A machine-learned model estimated all of the following values to approximate the stated functional; they are not calculations or measurements. Some random noise has been added.

Density functional theory with estimated HSE06 hybrid DFT puts the overall binding energy for the vacancy-centred Zn3BV cluster in diamond-cubic Ge (Fd-3m) (remark: all defects neutral) at 2.23 eV.
The estimated HSE06 hybrid DFT binding energy Eb for neutral pair from neutral constituents (> 0 is attractive) for a Nb_i-Bi_Ge pair in diamond-cubic Ge (Fd-3m, No. 227) is 0.38 eV.
The estimated HSE06 hybrid DFT value of the complex binding energy (neutral pair from neutral constituents, > 0 is attractive) for a sodium interstitial defect next to an iron interstitial defect (Na_i–Fe_i) in Ge (germanium) is 0.8 eV.
Property: binding energy (positive if they attract) (between neutral defects); system: Mg on Si's site next to Nb on Si's site in zinc-blende SiGe (F-43m, an ordered alloy); estimated HSE06 hybrid DFT value: 1.0 eV.
Note that the estimated HSE06 hybrid DFT complex binding energy (neutral pair from neutral constituents, positive means attraction) for Cr on Si's site next to Sb on Si's site in diamond cubic Si (Fd-3m) is about 1.7 eV.
The estimated HSE06 hybrid DFT prediction for the pair binding energy (neutral pair from neutral constituents, energy released on pairing) of the B_i–Zn_Si complex in diamond cubic silicon (Fd-3m, no. 227) is about 2.9 eV.
Note on the complex formed when one Al atom in an interstitial position joins a dopant-vacancy complex of composition C4V in germanium (Ge) (remark: all defects neutral): interstitial-to-cluster binding energy with estimated HSE06 hybrid DFT is about 6.2 eV.
The estimated HSE06 hybrid DFT prediction for the pairing energy (positive if bound) for neutral defects of the (Mo_{Ge} + Ru_{Ge}) complex in diamond-cubic germanium is about 1.4 eV.
Within estimated HSE06 hybrid DFT, the binding energy Eb for neutral pair from neutral constituents (isolated defects minus complex) for the palladium-molybdenum pair (Pd_i–Mo_Ge) in diamond-cubic germanium (Fd-3m) comes to about 1.29 eV.
Turning to Sb on Ge's site next to interstitial Pt in diamond-cubic Ge (Fd-3m), the estimated HSE06 hybrid DFT E_bind (neutral pair from neutral constituents, energy cost of separating the pair) amounts to 0.27 eV.
The value we adopt for the estimated HSE06 hybrid DFT binding energy (positive if they attract) (between neutral defects) of a pair made of a substitutional Nb atom and interstitial Mo in diamond-cubic Ge is 1.6 eV.
The value we adopt for the estimated HSE06 hybrid DFT binding energy (positive if they attract) (between neutral defects) of As on Ge's site next to Br on Ge's site in diamond-cubic Ge (Fd-3m) is about 1.4 eV.
The estimated HSE06 hybrid DFT data give the sequential binding energy (energy with which the preformed neutral cluster holds one further neutral interstitial) for Ru at an interstitial site added to a vacancy whose nearest neighbours include two Te in silicon-I as 1.92 eV.
Property: binding energy (positive if bound) for neutral defects; system: Co_{Si}-N_{i} in zincblende SiGe (#216, ordered alloy); estimated HSE06 hybrid DFT value: about 1.5 eV.
We consider a pair made of Cr at an interstitial site and Hf at an interstitial site in α-Ge, for which the estimated HSE06 hybrid DFT binding energy (neutral defects, isolated defects minus complex) is 1.86 eV.
The short answer is that the estimated HSE06 hybrid DFT association energy (positive if bound) for neutral defects for the oxygen–chromium complex (O_Si–Cr_i) in Si is 1.9 eV.
